Surrogate-model predictions

3C-SiC, +1 state of In on the C site paired with a C vacancy | estimated r2SCAN | activation energy for migration: 7.15 eV
ZnSe in F-43m, migration of interstitial Ru, zinc-blende, charge 0 | estimated HSE06 | energy barrier for diffusion (excluding formation): 0.91 eV